According to ML-r²SCAN+rVV10, triclinic Ba$_{6}$GeBi$_{4}$P$_{2}$S$_{10}$ (P$\bar{1}$) has a bulk over shear modulus of 1.9. At the ML-r2SCAN level, triclinic holmium digermanate (P1) shows a bulk over shear modulus of 2.4.